{"compound": "triclinic Cu2Zn3HfS6", "space_group": "P-1, triclinic", "method": "ML-r²SCAN", "strongest infrared line [cm-1]": 244}
{"compound": "orthorhombic Ba3SnGe6Pd2O18", "space_group": "Cmcm, orthorhombic", "method": "ML-r²SCAN", "strongest infrared line [cm-1]": 697}
{"compound": "cubic MnCa6O8", "space_group": "Fm-3m, cubic", "method": "ML-r2SCAN+U and HSE06", "strongest infrared line [cm-1]": 327}
{"compound": "monoclinic MgKAs2H2O6", "space_group": "C2/m, monoclinic", "method": "ML-r²SCAN", "strongest infrared line [cm-1]": 2630}
{"compound": "BaSrCu4Te4", "space_group": "P21/m", "method": "ML-r²SCAN", "strongest infrared line [cm-1]": 131}
{"compound": "hexagonal GaMnSc3O7", "space_group": "P63, hexagonal", "method": "ML-r2SCAN and HSE06", "strongest infrared line [cm-1]": 357}
{"compound": "Sn8Se7S", "space_group": "P21/m", "method": "ML-r2SCAN+rVV10 and r2SCAN", "strongest infrared line [cm-1]": 121}
{"compound": "ThB2O5", "space_group": "P21/c", "method": "ML-r²SCAN", "strongest infrared line [cm-1]": 1006}